NaO₅TeV in #2, (1̄11) face, from the bulk band edges by ML-HSE06 → ionization potential 7.71 eV
TlBi3Te2I6 in Pc by ML-r2SCAN+rVV10 → valence-band hole effective mass 1.00 m_0
NdOPZn in #129, (101) face by ML-r2SCAN → γ_surf 0.95 J/m^2
Fd-3m Ca2Nb2O7(110) on F-43m ZnTe(110) by ML-r2SCAN+rVV10 with HSE06 band edges → band offset VBM(Ca₂Nb₂O₇) − VBM(ZnTe) -1.91 eV